Approximate values: calculated results with some random noise added.

In the case of the Li_Zn-Si_Ga complex in InGaZnO₄ (P2/m, atomically ordered alloy), the binding energy E_b (energy cost of separating the pair) for E_F = E_v + E_g/2 from approximate hybrid DFT (HSE06) is about 0.46 eV.
Applied to Ta hopping between interstitial positions in α-quartz GeO₂ (P3₁21, net charge +5) (remark: r2SCAN's barrier changed by +0.38 eV from the smaller supercell to the larger, so it may not be converged in the cell's size), approximate hybrid DFT (HSE06) gives the 3D migration barrier as 1.96 eV.
Within approximate hybrid DFT (HSE06), the [0 1 0] migration barrier for As migration by the interstitial mechanism in GeO2 (P3121, α-quartz, charge +3) comes to about 0.75 eV.
We report the approximate HSE06 + spin-orbit coupling conduction band offset (second layer relative to the first layer) for the Al₀.₂₅Ga₀.₇₅As₀.₃₁₂₅Sb₀.₆₈₇₅/GaSb heterojunction on a (001) GaSb substrate as about 0.37 eV.
